Estimates, from a fitted model

# ML-estimated band gap [eV]; ML-estimated Debye temperature [kelvins]; ML-estimated bulk modulus K [GPa]; ML-estimated volume per atom [Å³]; ML-estimated melting point [kelvin]
Sn<sub>0.92</sub>In<sub>0.08</sub>S: 1.1, 218, 33.4, 24.8, 993
CdGa4P4S: 2.2, 371, 80, 21.1, 1513
Fe<sub>2</sub>Ge<sub>2</sub>O<sub>8</sub>Pb: 2.4, 363, 87, 12.99, 1377
Ga<sub>0.26</sub>In<sub>0.74</sub>As<sub>0.9</sub>Sb<sub>0.1</sub>: 0.47, 255, 62, 27.1, 1102
Eu<sub>2</sub>Si<sub>0.1</sub>C<sub>0.9</sub>N<sub>2</sub>Ga<sub>2</sub>: 1.1, 329, 88, 16.61, 1416
EuTiKS4: 1.2, 225, 34.5, 24.5, 1225
K3V2AsSe11: 1.3, 167, 18.3, 27.4, 811
Zn<sub>0.5</sub>Cd<sub>0.5</sub>GeP<sub>2</sub>: 2.0, 381, 79, 21.2, 1138
Sb<sub>2</sub>S<sub>0.11</sub>Te<sub>2.89</sub>: 0.32, 165, 35.4, 31.7, 833
Ba2GaSbO6: 3.0, 488, 169, 13.11, 1905
CrI<sub>3</sub>O<sub>9</sub>: 2.3, 274, 42.3, 14.46, 865
BHf<sub>2</sub>NaS<sub>6</sub>: 2.5, 248, 42.2, 20.8, 1330
GaAs<sub>0.79</sub>Sb<sub>0.21</sub>: 0.9, 321, 69, 23.8, 1287
AlIn<sub>2</sub>O<sub>15</sub>P<sub>3</sub>W: 4.0, 426, 70, 13.23, 1390
ordered CuI<sub>0.25</sub>Cl<sub>0.75</sub>N: 2.9, 181, 25.0, 20.2, 595
B<sub>0.01</sub>Ge<sub>0.99</sub>O<sub>2</sub>: 4.8, 464, 88, 12.12, 1403
Ba<sub>0.6</sub>Sr<sub>1.4</sub>ZnWO<sub>6</sub>: 3.6, 365, 136, 12.85, 1868
Cu3NaCo2O6 (C2/c): 1.2, 367, 95, 10.45, 1317
K0.9H0.1BiO2: 2.7, 202, 30.5, 18.70, 1007
CsScP2S6: 2.8, 206, 20.4, 26.4, 1182
Cs<sub>2</sub>AgBiCl<sub>1.2</sub>I<sub>4.8</sub>: 2.0, 123, 20.0, 41.1, 792
BaH<sub>4</sub>N<sub>2</sub>: 3.7, 270, 24.3, 12.29, 689
VAg1.95Li0.05I3O11: 2.4, 229, 38.3, 14.57, 715
SrPd<sub>2.8</sub>Pb<sub>0.2</sub>O<sub>4</sub>: 0.24, 389, 173, 12.62, 1664
SiAs<sub>0.75</sub>P<sub>0.25</sub>: 1.6, 300, 33.3, 22.1, 1114
AgCl<sub>4</sub>InO<sub>12</sub>: 3.7, 217, 20.1, 15.42, 478
Ba0.97Ge0.03Ce2FeS5: 1.0, 271, 60, 23.6, 1695
Li<sub>4</sub>Mg<sub>3</sub>N<sub>6</sub>Sn<sub>2</sub>: 2.7, 615, 108, 10.58, 1475
CsGaTe3: 1.2, 132, 15.2, 38.7, 865
Ag<sub>5</sub>Ba<sub>2</sub>O<sub>6</sub>Y: 2.2, 246, 81, 16.94, 1437
Al<sub>2</sub>F<sub>24</sub>Ga<sub>3</sub>Gd<sub>3</sub>: 8.6, 380, 63, 13.72, 1225
InAs<sub>0.7</sub>Hg<sub>4</sub>Br<sub>5.3</sub>: 2.2, 116, 21.8, 30.4, 568